A fitted model's guesses for known or invented materials (not simulated directly).

We ran ML-r2SCAN+rVV10 on ZrTe(10-11) (P-6m2) on MgWO4(010) (P2/c) (remark: this method failed a lab check) and found that its work of separation is 1.6 J m⁻².